crystal, space group, theory, predicted E_gap [eV]
MgAg2SiTe4, I-42m, ML-GW (G0W0@HSE06), 1.78
ScY2Li3Te6, P21/c, ML-HSE06, 1.52
RbTiO(AsO4) (rubidium titanyl arsenate), Pna21, ML-HSE06, 4.88
PuNiAcO6, P312, ML-HSE06, 2.60
InCuBa4Sb4, I222, ML-HSE06 with spin-orbit coupling, 0.58
V3PdO9, C2/c, ML-HSE06, 1.53
BaYO4B, Pmma, ML-HSE06, 5.41
C8H5NO5, P-1, ML-HSE06, 3.52